Output of a DFT surrogate for known or invented materials (not simulated directly)

Ca4CuCo3Si8O24 (space group P1) | ML-r²SCAN+U | effective mass of holes: 18.4 mₑ
PaSnBr5 (space group Cmm2) | ML-r²SCAN+rVV10 | effective mass of holes: 12.5 mₑ
monoclinic sodium hexafluoroscandate | ML-r²SCAN+rVV10 | effective mass of holes: 20.0 mₑ
BaSbO2Cl (space group Cmcm) | ML-r2SCAN meta-GGA | effective mass of holes: 3.18 mₑ
Ca2HfSnO6 (space group Fm-3m) | an ML model of a calculation of effective masses (r²SCAN on HSE06's structure, without spin-orbit coupling) | average effective mass of holes: 1.76 mₑ
RbH3(O2)4 (space group I4/mmm) | ML-r2SCAN meta-GGA | effective mass of holes: 10.5 mₑ
Cd7Sn14HgPb2Cl48 (space group P-1) | ML-r²SCAN+rVV10 | effective mass of holes: 4.8 mₑ
CdSiN2 (space group Pna21) | ML-r²SCAN, averaged at 300 K, over all directions | average effective mass of holes: 1.39 mₑ
BaScTe3 (space group C2/m) | ML-r²SCAN+rVV10 | effective mass of holes: 0.72 mₑ
Na2TlInCl6 (space group R3) | ML-r²SCAN+rVV10 | effective mass of holes: 2.82 mₑ
BaOsTeO6 (space group P312) | ML-r2SCAN meta-GGA | effective mass of holes: 3.13 mₑ
AgTiAsO5 (space group C2/c) | ML-r2SCAN meta-GGA | effective mass of holes: 6.2 mₑ
Rb2KRhH6 (space group Fm-3m) | ML-r2SCAN meta-GGA | effective mass of holes: 37 mₑ
Ca3MnBi4F20 (space group I4mm) | ML-r2SCAN meta-GGA | effective mass of holes: 19.8 mₑ
Li2La6Cu3AgSe6O6 (space group P-4m2) | ML-r2SCAN meta-GGA | effective mass of holes: 1.03 mₑ
KAgTiCl6 (space group P-31c) | ML-r2SCAN meta-GGA | effective mass of holes: 11.3 mₑ
Na3PuCs4(CsH)2 (space group Pbcn) | ML-r2SCAN meta-GGA | effective mass of holes: 5.5 mₑ
Sc2HgH36C30S8 (space group Cmcm) | ML-r²SCAN+rVV10 | effective mass of holes: 3.21 mₑ
Cs8I3Br5 (space group Cc) | ML-r²SCAN+rVV10 | effective mass of holes: 6.7 mₑ
Be4SiH30C16N10F16 (space group P-1) | ML-r²SCAN+rVV10 | effective mass of holes: 7.0 mₑ
In8SbAs7 (space group P2) | ML-HSE06 with spin-orbit coupling where it matters, averaged at 300 K, over all directions | direction-averaged hole mass from HSE06: 0.42 mₑ
Ba2CaY2Cu2PtO10 (space group C2/m) | ML-r2SCAN meta-GGA | effective mass of holes: 5.9 mₑ
K3GaRuWCl12 (space group P-1) | ML-r²SCAN+U+rVV10 | effective mass of holes: 11.3 mₑ
C13H10BrN3O (space group P-1) | ML-r²SCAN+rVV10 | effective mass of holes: 7.6 mₑ